{"formula": "glassy Ge0.36As0.32Te0.32", "xc": "ML-r2SCAN+rVV10", "remark": "a learned potential made the glass", "mean coordination number ⟨r⟩": 3}
{"formula": "RbGdMnSe3", "sg": "Cmcm", "xc": "ML-r2SCAN+rVV10", "equivalent Debye temperature for the first phonon frequency moment [K]": 238}
{"formula": "LaNi6Ge6", "sg": "Immm", "xc": "ML-r²SCAN", "imaginary part of the dielectric constant at a wavelength of 633 nm": 21}
{"formula": "RbGdSiSe4", "sg": "P21", "xc": "ML-r2SCAN+rVV10", "volume per atom [Å3/atom]": 29}
{"formula": "YAu2Al3", "sg": "P6/mmm", "xc": "ML-r²SCAN", "interband ε2 averaged over 800–2500 nm": 28}
{"formula": "amorphous Al80Hf14Y6 oxide", "xc": "ML-r2SCAN with HSE06's shift", "remark": "a learned potential made the glass; this method failed a lab check", "RI at 633 nm": 1.77}
{"formula": "HgSnS3", "sg": "C2221", "case": "at 300 kelvin", "xc": "ML-r²SCAN", "lattice heat diffusivity [mm²/s]": 0.5}
{"formula": "bismuth indate", "sg": "P2", "xc": "ML-r2SCAN+U", "C13 [GPa]": 60}
{"formula": "NaCl-type beryllium sulphide", "case": "P(S) center", "xc": "ML-r2SCAN, against HSE06's band edges", "distance of the deepest charge transition level from the closer band edge [eV]": 1.1}
{"formula": "SrCaMnWO6", "sg": "F-43m", "xc": "ML-r2SCAN+U", "VB1–VB2 splitting in the spin channel of the VBM [eV]": 0.01}
{"formula": "Os5Mo10Au3", "sg": "P-3m1", "xc": "ML-r²SCAN", "cohesive energy [eV per atom]": 5.9}
{"formula": "In0.5Ga0.5P/In0.625Ga0.375As0.0625P0.9375 on GaAs(001)", "xc": "ML-HSE06 + SOC", "predicted band gap of In0.625Ga0.375As0.0625P0.9375 [eV]": 1.7}
{"formula": "TeVF6", "sg": "I4/mmm", "xc": "ML-r2SCAN shifted to the HSE06 gap", "direct absorption edge (α = 10 μm⁻¹) [eV]": 4.4}
{"formula": "BaCaMgTe3", "sg": "Pnma", "xc": "ML-r2SCAN+rVV10", "vibrational free energy at 1000 K [meV/atom]": -495}
{"formula": "I4/mmm Dy2O2Te(101) on R-3m YOF(0001)", "xc": "ML-r2SCAN+rVV10", "dipole-induced potential shift at the interface [eV]": -0.1}
{"formula": "Ru2AlGe", "sg": "Fm-3m", "xc": "ML-r²SCAN", "imaginary part of the dielectric constant at a wavelength of 633 nm": 6}